| Formula | Space group | System | Theory | Remark | Result |
|---|---|---|---|---|---|
| Na3Bi(BO3)2 | P21/c | Te on O's site | ML-PBE0 | further charges may be stable | transition level above valence band (0/-1) 4.20 eV |
| strontium antimonide SrSb$_{2}$ | No. 62 | - | ML-r2SCAN+rVV10 | - | shear modulus 21.4 GPa |
| cesium cobalt germanide CsCo$_{6}$Ge$_{8}$ | No. 191 | - | ML-r2SCAN, quasi-harmonic to first order | - | mean linear thermal expansion at 300 K by r2SCAN 13.7 10⁻⁶/K |
| Ti$_{2}$Nb$_{4}$C$_{3}$S$_{3}$ | No. 15 | - | ML-r2SCAN | - | formation energy -1.13 eV per atom |
| Rb$_{2}$Ni(SeO$_{4}$)$_{2}$·6H$_{2}$O(100) | No. 14 | from the bulk band edges | ML-r2SCAN+U | - | ionization potential 6.77 eV |
| Ca12Hf5SnO24 | P2/m | - | ML-r2SCAN | - | estimated band gap 4.27 eV |
| YNi intermetallic | No. 129 | (210) facet | ML-r2SCAN | - | work function 3.12 eV |
| Si$_{0.48}$B$_{0.41}$Ba$_{0.11}$O$_{1.25}$N$_{0.29}$ glass | - | - | ML-r2SCAN | a learned potential made the glass | static dielectric constant 5.75 |
| (ZrO$_{2}$)$_{0.608}$(Y$_{2}$O$_{3}$)$_{0.203}$(Nb$_{2}$O$_{5}$)$_{0.063}$(MgO)$_{0.127}$ glass | - | - | ML-r2SCAN+rVV10 | a learned potential made the glass | Young's modulus 126 GPa |
| tetragonal Tb$_{2}$Ge$_{2}$O$_{7}$ | - | - | ML-r2SCAN | - | formation energy -2.85 eV per atom |
| Fe$_{3}$Ga intermetallic | No. 225 | neutral vacancy on the gallium sublattice, Ga-rich | ML-r2SCAN | - | formation energy 1.97 eV |
| In$_{4}$Co$_{6}$B$_{3}$Ru$_{2}$Au$_{5}$ | No. 166 | - | ML-r2SCAN | - | bulk modulus 149 GPa |
| Au3Pt on amorphous SiO2 | - | - | ML-r2SCAN | a learned potential made the glass; this method failed a lab check | effective work function 4.97 eV |
| amorphous SiO2/HfO2 with an oxide layer of 75% Ca and 25% Bi | - | - | ML-r2SCAN | a learned potential made the glass; this method failed a lab check; the HfO2 is largely crystalline | threshold shift -0.916 V |
| BiAl0.75Ga0.25O3/NaSbO3 on K0.5Na0.5NbO3(001) | - | - | an ML model of a dielectric-dependent hybrid + spin-orbit coupling | this method failed a lab check | electron barrier from the first layer into the second -1.11 eV |
| Sr$_{2}$Cd(Se$_{4}$)(OH)$_{6}$·6H$_{2}$O(010) | No. 2 | from the bulk band edges | ML-r2SCAN+rVV10 | - | ionization potential 4.99 eV |
| AgCuZnSnTe$_{4}$ | No. 82 | interstitial hydrogen | ML-HSE06 | further charges may be stable | transition level above valence band (+1/0) 0.41 eV |
| strontium vanadium gadolinium oxide Sr$_{2}$VGdO$_{6}$ | No. 4 | - | ML-r2SCAN+U | - | estimated band gap 2.15 eV |
| Cd3Mg2S5 | C2 | (30-1) surface | ML-r2SCAN | - | ionization potential 6.49 eV |
| strontium magnesium platinum oxide Sr$_{3}$MgPtO$_{6}$ | No. 167 | substitutional cobalt on the oxygen site | ML-HSE06 | further charges may be stable | transition level above valence band (0/-1) 2.72 eV |
| barium cobalt germanide BaCoGe$_{2}$ | No. 63 | (130) facet | ML-r2SCAN | - | work function 3.17 eV |
| InGa$_{2}$Fe$_{3}$Ir$_{9}$ intermetallic | No. 12 | - | ML-r2SCAN, quasi-harmonic to first order | - | mean linear thermal expansion at 300 K by r2SCAN 8.0 10⁻⁶/K |
| largely disordered PtNi on top of a-HfO$_{2}$ | - | - | ML-r2SCAN | a learned potential made the glass | unrelaxed work of separation 1.67 J/m² |
| hafnium nitride Hf$_{8}$N$_{5}$ | No. 12 | (311) facet | ML-r2SCAN | - | surface energy 2.00 J/m² |